compound & symmetry & case & theory & remark & ionisation energy [eV] \\
\hline
(001) Rb$_{2}$TeCl$_{6}$ surface & C2/m, No. 12 & from the bulk band edges & ML-HSE & - & 6.58 \\
(100) Sr$_{6}$Ni$_{7}$As$_{14}$O$_{42}$ surface & P4$_{2}$/mbc, No. 135 & from the bulk band edges & ML-r2SCAN+U & - & 6.22 \\
(10-10) NiCeF$_{6}$ surface & P-31c, No. 163 & from the bulk band edges & ML-HSE & - & 9.75 \\
(110) CdS surface & F-43m, No. 216 & from the bulk band edges & ML-HSE & - & 6.66 \\
(1-10) C$_{26}$H$_{30}$N$_{4}$S$_{4}$ surface & P-1, No. 2 & from the bulk band edges & ML-HSE & - & 5.24 \\
Ga3Mo2S7 & P42/mbc & (201) surface, from the bulk band edges & ML-HSE & - & 5.68 \\
Sr2ZnSb2 & Ibam & (130) surface, from the bulk band edges & ML-r2SCAN+rVV10 & - & 3.17 \\
Ba2TiSe5 & P21/c & (010) surface, from the bulk band edges & ML-HSE & - & 5.38 \\
(001) Li$_{3}$Ca$_{2}$AgF$_{8}$ surface & I4/mmm, No. 139 & from the bulk band edges & ML-r2SCAN+rVV10 & - & 5.68 \\
(10-11) CaGeO$_{3}$ surface & R-3, No. 148 & from the bulk band edges & ML-HSE & - & 7.91 \\
(100) AgCu$_{2}$TaS$_{4}$ surface & P-42m, No. 111 & from the bulk band edges & ML-r²SCAN & - & 4.67 \\
(101) NdTeF surface & P4/nmm, No. 129 & from the bulk band edges & ML-HSE & 4f levels left out & 5.44 \\
(11-23) K$_{2}$ZrW$_{3}$O$_{12}$ surface & R-3m, No. 166 & from the bulk band edges & ML-HSE & - & 7.93 \\
PbCoSiO4 & P63 & (11-20) surface, from the bulk band edges & ML-r2SCAN+U & - & 6.44 \\
(001) CaMgBi$_{4}$O$_{8}$ surface & P-1, No. 2 & from the bulk band edges & ML-r2SCAN+U & - & 5.04 \\
(110) BeGeN$_{2}$ surface & Pna2$_{1}$, No. 33 & from the bulk band edges & ML-HSE & - & 7.04 \\
GdMnVO5 & P-1 & (100) surface, from the bulk band edges & ML-r2SCAN+U & - & 5.45 \\
(100) GeTcO$_{4}$ surface & P2/c, No. 13 & from the bulk band edges & ML-r²SCAN & - & 6.89 \\
LaP & P63mc & (10-13) surface, from the bulk band edges & ML-r2SCAN+rVV10 & - & 3.46 \\
Na3La2AlB2O9 & C2/m & (10-1) surface, from the bulk band edges & ML-r²SCAN & - & 4.89 \\
Al7W8MoO32 & Cm & (010) surface, from the bulk band edges & ML-HSE & - & 6.25 \\
(100) Ni$_{4}$Ta$_{2}$O$_{9}$ surface & Pbcn, No. 60 & from the bulk band edges & ML-r2SCAN+U & - & 6.02 \\
(10-1) Ca$_{3}$In$_{4}$V$_{6}$O$_{24}$ surface & P-1, No. 2 & from the bulk band edges & ML-r2SCAN+U & - & 7.66 \\
(1-11) InGeNbS$_{5}$ surface & P-1, No. 2 & from the bulk band edges & ML-r²SCAN & - & 5.85 \\